Estimates from a network trained on simulations (not simulated directly).

an ML model of a learned potential run on a-SiAlON (32.3 at.% Si, 4 at.% Al, 49.7 at.% O and 14 at.% N) finished: mass density ρm = 2.48 g/cc
an ML model of a learned potential run on a-Ta–Ge–S (32 at.% Ta, 14 at.% Ge and 54 at.% S) finished: mass density ρm = 5.27 g/cc
an ML model of a learned potential run on a-Pb–Si–Sb–Se (20 at.% Pb, 21 at.% Si, 11 at.% Sb and 48 at.% Se) finished: mass density ρm = 4.51 g/cc
an ML model of a learned potential run on a-SiAlON (23.5 at.% Si, 16.3 at.% Al, 37.3 at.% O and 22.9 at.% N) finished: mass density ρm = 2.78 g/cc
an ML model of a learned potential run on amorphous aluminum magnesium tantalum silicon oxide (Mg/(Al+Mg+Ta+Si) = 0.23, Ta/(Al+Mg+Ta+Si) = 0.2, Si/(Al+Mg+Ta+Si) = 0.13) finished: mass density ρm = 4.18 g/cc
an ML model of a learned potential run on a-Ga–Ge–Se (9 at.% Ga, 5 at.% Ge and 86 at.% Se) finished: mass density ρm = 4.17 g/cc
an ML model of a learned potential run on amorphous Sb56Al33Y11 oxynitride with 6% N finished: mass density ρm = 4.51 g/cc
an ML model of a learned potential run on a-Si-Ti-O (cation ratio Si:Ti = 76:24) finished: mass density ρm = 2.42 g/cc
an ML model of a learned potential run on amorphous Ge23Si20S57 finished: mass density ρm = 2.37 g/cc
an ML model of a learned potential run on a-Ge–Sb–Se (5 at.% Ge, 11 at.% Sb and 84 at.% Se) finished: mass density ρm = 4.42 g/cc
an ML model of a learned potential run on amorphous Si15S11Se74 finished: mass density ρm = 3.40 g/cc
an ML model of a learned potential run on a-SiLaTiON (27.8 at.% Si, 8.2 at.% La, 1.1 at.% Ti, 48.4 at.% O and 14.5 at.% N) finished: mass density ρm = 3.51 g/cc
an ML model of a learned potential run on amorphous silicon titanium tantalum oxide (Ti/(Si+Ti+Ta) = 0.24, Ta/(Si+Ti+Ta) = 0.22) finished: mass density ρm = 3.57 g/cc
an ML model of a learned potential run on amorphous Si60Al36Y4 oxynitride with 40% N finished: mass density ρm = 2.90 g/cc
an ML model of a learned potential run on a-Ge–S (34 at.% Ge and 66 at.% S) finished: mass density ρm = 2.51 g/cc
an ML model of a learned potential run on amorphous silicon yttrium aluminum oxide (Y/(Si+Y+Al) = 0.13, Al/(Si+Y+Al) = 0.11) finished: mass density ρm = 2.59 g/cc
an ML model of a learned potential run on a-Ga–Ge–Si–As (12 at.% Ga, 23 at.% Ge, 45 at.% Si and 20 at.% As) finished: mass density ρm = 4.26 g/cc
an ML model of a learned potential run on amorphous Si72Y28 oxynitride with 40% N finished: mass density ρm = 3.48 g/cc
an ML model of a learned potential run on amorphous Ge26Sb15Se59 finished: mass density ρm = 4.65 g/cc
an ML model of a learned potential run on a-Ge–Sb–Se–S (17 at.% Ge, 5 at.% Sb, 57 at.% Se and 21 at.% S) finished: mass density ρm = 3.73 g/cc
an ML model of a learned potential run on a-YGaON (21.2 at.% Y, 21.2 at.% Ga, 45.5 at.% O and 12.1 at.% N) finished: mass density ρm = 4.79 g/cc
an ML model of a learned potential run on a-SiMgON (29.9 at.% Si, 6.1 at.% Mg, 60.1 at.% O and 3.8 at.% N) finished: mass density ρm = 2.36 g/cc
an ML model of a learned potential run on a-Ge–Si–As–Te–Se (15 at.% Ge, 34 at.% Si, 20 at.% As, 17 at.% Te and 14 at.% Se) finished: mass density ρm = 4.20 g/cc
an ML model of a learned potential run on a-SiScON (25.8 at.% Si, 12.7 at.% Sc, 43 at.% O and 18.4 at.% N) finished: mass density ρm = 2.96 g/cc
an ML model of a learned potential run on amorphous Si37La36Y27 oxide finished: mass density ρm = 4.77 g/cc
an ML model of a learned potential run on a-Ge–As–Sb–S (7 at.% Ge, 6 at.% As, 17 at.% Sb and 70 at.% S) finished: mass density ρm = 3.18 g/cc
an ML model of a learned potential run on a-Al–Ga–Ge–Te (10 at.% Al, 3 at.% Ga, 46 at.% Ge and 41 at.% Te) finished: mass density ρm = 5.05 g/cc
an ML model of a learned potential run on a-Si–As–Te–Se (12 at.% Si, 36 at.% As, 45 at.% Te and 7 at.% Se) finished: mass density ρm = 4.76 g/cc
an ML model of a learned potential run on a-TaScON (28.5 at.% Ta, 5 at.% Sc, 41.9 at.% O and 24.6 at.% N) finished: mass density ρm = 6.09 g/cc
an ML model of a learned potential run on amorphous As58Sc42 oxide finished: mass density ρm = 3.76 g/cc
an ML model of a learned potential run on amorphous Al73Sr17Ti10 oxynitride with 39% N finished: mass density ρm = 3.40 g/cc
an ML model of a learned potential run on amorphous Y53Si41Ti6 oxide finished: mass density ρm = 4.02 g/cc